formula, space group, case, method, coherence contribution to lattice thermal conductivity in percent
Cu2HfI6, No. 1, 300 K, ML-r2SCAN+rVV10, 12.1
Sr6V11SiWO33, No. 2, 300 K, ML-r2SCAN+U, 20.3
BaCa2V2O8, No. 148, 300 K, ML-r²SCAN, 21.2
ScSiTe3, P-31m, at 300 K, ML-r2SCAN+rVV10, 1.5
Ga3TaSe2S2, No. 35, 300 K, ML-r²SCAN, 0.5
CaSrAg2Se2F2, No. 99, 300 K, ML-r²SCAN, 22.9
Cs2RhOCl5, No. 63, 300 K, ML-r2SCAN+rVV10, 23.3
PtScP2O7, No. 5, 300 K, ML-r2SCAN+U, 6.5
C8H14O4, No. 14, 300 K, ML-r2SCAN+rVV10, 20.1
SrCaV2O7, No. 62, 300 K, ML-r²SCAN, 44.9
Ba3SiS5, I4/mcm, at 300 K, ML-r2SCAN+rVV10, 20.9
Tl5Sb5Te2Se5S3, P21/m, at 300 K, ML-r²SCAN, 42.9
K2Al10Co3H30, No. 160, 300 K, ML-r²SCAN, 18.7
Hf4Th2MgSn3P2O23, No. 121, 300 K, ML-r²SCAN, 29.4
Y3MnGaS7, No. 6, 300 K, ML-r²SCAN, 16.8
Y2BiAlO6, No. 12, 300 K, ML-r²SCAN, 14.7